Estimated by a model fitted to DFT

sapphire (alumina), nearest-neighbor B_Al–Ta_Al pair by ML-estimated HSE06 => pair binding energy (positive if bound) for B_Al[0] + Ta_Al[−1] -> (B_Al–Ta_Al)[−1] 1.55 eV
ordered Hf0.5Zr0.5O2 (Pc, monoclinic), nearest-neighbor O_Hf–Sc_Zr pair, an ordered alloy by ML-estimated HSE06 => pair binding energy (positive if bound) for O_Hf[−2] + Sc_Zr[−1] -> (O_Hf–Sc_Zr)[−3] 0.13 eV
monoclinic hafnium oxide (P2_1/c, monoclinic), nearest-neighbor Lu_Hf–V_Hf pair by surrogate HSE06 => pair binding energy (positive if bound) for Lu_Hf[−1] + V_Hf[+1] -> (Lu_Hf–V_Hf)[0] 0.6 eV
β-Ga2O3 (C2/m), Sr on Ga's site next to interstitial Ga by surrogate HSE06 => pair binding energy (positive if bound) for E_F at the CBM 0.74 eV
zinc-blende gallium arsenide, nearest-neighbor Mg_Ga–Fe_i pair by estimated HSE06 => pair binding energy (positive if bound) for Mg_Ga[−1] + Fe_i[+1] -> (Mg_Ga–Fe_i)[0] 0.5 eV
rhombohedral perovskite lanthanum aluminate, nearest-neighbor As_O–C_Al pair by ML-HSE06 => pair binding energy (positive if bound) for As_O[+7] + C_Al[+1] -> (As_O–C_Al)[+8] 1.58 eV
diamond (carbon), nearest-neighbor Sn_C–Li_i pair by ML-estimated HSE06 => pair binding energy (positive if bound) for Sn_C[0] + Li_i[+1] -> (Sn_C–Li_i)[+1] 0.67 eV
periclase (magnesium oxide), nearest-neighbor C_O–Na_Mg pair by surrogate HSE06 => pair binding energy (positive if bound) for C_O[0] + Na_Mg[−1] -> (C_O–Na_Mg)[−1] 0.07 eV
diamond cubic silicon, nearest-neighbor Ag_Si–Cr_i pair by surrogate HSE06 => pair binding energy (positive if bound) for Ag_Si[−1] + Cr_i[+1] -> (Ag_Si–Cr_i)[0] 1.41 eV
rutile titanium dioxide (P4_2/mnm, tetragonal), nearest-neighbor Al_Ti–In_Ti pair by surrogate HSE06 => pair binding energy (positive if bound) for Al_Ti[−1] + In_Ti[−1] -> (Al_Ti–In_Ti)[−2] -0.04 eV
InGaZnO4 (P2/m), Ca on In's site next to Zn on Ga's site, an ordered alloy by estimated HSE06 => pair binding energy (positive if bound) for Ca_In[+1] + Zn_Ga[0] -> (Ca_In–Zn_Ga)[+1] 0.24 eV
β-silicon nitride (P6_3/m, hexagonal), nearest-neighbor Br_N–La_Si pair by ML-predicted HSE06 => pair binding energy (positive if bound) for Br_N[−2] + La_Si[−1] -> (Br_N–La_Si)[−3] -0.19 eV
low quartz (silica), nearest-neighbor Ge_Si–P_Si pair by ML-HSE06 => pair binding energy (positive if bound) for neutral defects 0.66 eV
3C-silicon carbide, nearest-neighbor Ge_Si–S_C pair by ML-predicted HSE06 => pair binding energy (positive if bound) for neutral defects -0.09 eV
cubic Y2O3 (Ia-3), N on O's site next to Na on Y's site by ML-HSE06 => pair binding energy (positive if bound) for N_O[+2] + Na_Y[−2] -> (N_O–Na_Y)[0] 1.9 eV
2H-WSe2 (P63/mmc), Ag on W's site next to Ta on W's site by ML-estimated HSE06 => pair binding energy (positive if bound) for E_F at the CBM -0.83 eV
wurtzite GaN (P63mc), Cu on Ga's site next to I on N's site by estimated HSE06 => pair binding energy (positive if bound) for Cu_Ga[−1] + I_N[+2] -> (Cu_Ga–I_N)[+1] 1.92 eV
sphalerite (zinc sulfide), nearest-neighbor C_S–N_S pair by ML-estimated HSE06 => pair binding energy (positive if bound) for C_S[−2] + N_S[−1] -> (C_S–N_S)[−3] -0.63 eV
h-boron nitride (P6_3/mmc, hexagonal), nearest-neighbor Ta_B–Na_i pair by estimated HSE06 => pair binding energy (positive if bound) for Ta_B[+2] + Na_i[+1] -> (Ta_B–Na_i)[+3] -0.97 eV
ZrSiO4 (I41/amd), Ca on Zr's site next to Y on Si's site by surrogate HSE06 => pair binding energy (positive if bound) for E_F at midgap -0.64 eV
monoclinic zirconia, nearest-neighbor Nb_Zr–N_i pair by ML-predicted HSE06 => pair binding energy (positive if bound) for Nb_Zr[+1] + N_i[+3] -> (Nb_Zr–N_i)[+4] 0.03 eV
zinc-blende ZnSe, nearest-neighbor Li_Zn–Mg_Zn pair by estimated HSE06 => pair binding energy (positive if bound) for Li_Zn[−1] + Mg_Zn[0] + h⁺ -> (Li_Zn–Mg_Zn)[0] 0.04 eV
bixbyite indium oxide (Ia-3, cubic), nearest-neighbor La_In–Ti_In pair by ML-predicted HSE06 => pair binding energy (positive if bound) for Fermi level at the host's own trapped hole's level 0 eV
2H-aluminum nitride, nearest-neighbor Ge_Al–O_i pair by ML-HSE06 => pair binding energy (positive if bound) for Ge_Al[+1] + O_i[−2] -> (Ge_Al–O_i)[−1] 1.12 eV
zinc-blende cadmium telluride, nearest-neighbor In_Cd–Si_Cd pair by surrogate HSE06 => pair binding energy (positive if bound) for E_F at midgap -0.44 eV
sinoite (disilicon dinitride oxide), nearest-neighbor B_Si–Cl_i pair by ML-HSE06 => pair binding energy (positive if bound) for B_Si[−1] + Cl_i[−1] -> (B_Si–Cl_i)[−2] -0.23 eV
2H-WS2 (P63/mmc), Mg on W's site next to interstitial Ni by ML-predicted HSE06 => pair binding energy (positive if bound) for Mg_W[−2] + Ni_i[0] -> (Mg_W–Ni_i)[−2] 1.31 eV
ZnTe (F-43m), B on Zn's site next to W on Zn's site by estimated HSE06 => pair binding energy (positive if bound) for neutral defects 0.8 eV
zinc-blende indium phosphide, nearest-neighbor As_In–Ga_In pair by ML-HSE06 => pair binding energy (positive if bound) for As_In[0] + Ga_In[0] -> (As_In–Ga_In)[0] 0.05 eV